formula  space group  functional  result
Al4In3N7 (aluminum indium nitride)  P63mc, No. 186  ML-r²SCAN, quasi-harmonic to first order  average linear CTE at 300 K (r2SCAN) 4 10⁻⁶/K
MgN2Si  Pna21, No. 33  ML-r2SCAN  average linear thermal expansion coefficient at 300 K 4 10⁻⁶/K